# Values estimated by a neural network for known or invented materials (not first-principles results)

| compound | symmetry | theory | remark | predicted volumetric deformation potential of the energy gap [eV] |
|---|---|---|---|---|
| Dy(CrO4)(OH) | P21/c | ML-r²SCAN | 4f levels left out | 0.92 |
| CaGaAsO | P6_3mc | ML-r²SCAN | - | -4.23 |
| Ca4Zr3Ti3S16 | C2/m | ML-r²SCAN | - | 1.82 |
| BiTeI | C2/m | ML-r2SCAN+rVV10 | - | 1.53 |
| Mg10Cu4Bi2Te6S5 | C2/m | ML-r2SCAN+rVV10 | - | 0.10 |
| Mg2MnO4 | Fd-3m | ML-r²SCAN | - | -1.72 |
| Cu2CaMoO6 | P-1 | ML-r²SCAN | - | 0.83 |
| SrCa2W3O12 | Cmcm | ML-r²SCAN | - | -1.14 |
| BaCuCl | P-6m2 | ML-r²SCAN | - | 0.25 |
| KLa2V3P6S18O6 | C222 | ML-r2SCAN+U | - | 0.33 |
| SrYCoS4 | I4mm | ML-r2SCAN+U | - | 0.99 |
| KNdSnS4 | P21 | ML-r2SCAN+rVV10 | 4f levels left out | 1.27 |
| SrTiV2O8 | P-3 | ML-r2SCAN+U | - | -0.59 |
| Cs2SnGe3PbO10 | Amm2 | ML-r²SCAN | - | -2.97 |
| BaONiF7 | C2 | ML-r2SCAN+U | - | 0.94 |
| cubic perovskite CsMgF3 | - | ML-r²SCAN | - | -7.81 |